Surrogate-model predictions

{"compound": "cubic SrHg(110) on top of cubic Ba3SnO(110)", "method": "surrogate r²SCAN+rVV10", "work of separation W_sep [J/m^2]": 0.78}
{"compound": "cubic CdTe(110) on top of orthorhombic Ca3SiO(100)", "method": "surrogate r²SCAN+rVV10", "work of separation W_sep [J/m^2]": 1.27}
{"compound": "orthorhombic ZrGe2(001) on top of tetragonal Nb3Si2(100)", "method": "surrogate r²SCAN+rVV10", "work of separation W_sep [J/m^2]": 3.09}
{"compound": "rhombohedral LaAlO3(0001) on top of trigonal La2O2Se(0001)", "method": "surrogate r²SCAN+rVV10", "work of separation W_sep [J/m^2]": 0.93}
{"compound": "Pm-3m Pd3Sn(110) on Pm-3m TbHg(100)", "method": "surrogate r²SCAN+rVV10", "work of separation W_sep [J/m^2]": 3.66}
{"compound": "Pm-3m PrMg(111) on P4mm BaTiO3(100)", "method": "surrogate r²SCAN+rVV10", "remark": "this method failed a lab check: work of separation", "work of separation W_sep [J/m^2]": 2.41}
{"compound": "interface between Ru(0001) and Ti-ended CaTiO3(010) (orthorhombic perovskite type)", "method": "surrogate r²SCAN+rVV10", "remark": "this method failed a lab check: a work of adhesion's change between two substrates", "work of separation W_sep [J/m^2]": 1.83}
{"compound": "Fm-3m AcH2(110) on Pm-3m RbAu(100)", "method": "surrogate r²SCAN+rVV10", "remark": "this method failed a lab check: work of separation", "work of separation W_sep [J/m^2]": 0.87}
{"compound": "interface between Pt(111) and Pd2Si(0001) (Fe2P type)", "method": "surrogate r²SCAN+rVV10", "remark": "this method has passed no lab check, and failed one on pairs that react", "work of separation W_sep [J/m^2]": 3.52}
{"compound": "Ir(001) on PdSi(111) (MnP structure)", "method": "surrogate r²SCAN+rVV10", "remark": "this method has passed no lab check, and failed one on pairs that react", "work of separation W_sep [J/m^2]": 4.66}
{"compound": "NaCl-type ErAs(100) on top of rutile IrO2(100)", "method": "surrogate r²SCAN+rVV10", "work of separation W_sep [J/m^2]": 2.52}
{"compound": "R-3m KYS2(0001) on I41/amd TbPO4(100)", "method": "surrogate r²SCAN+rVV10", "work of separation W_sep [J/m^2]": 0.34}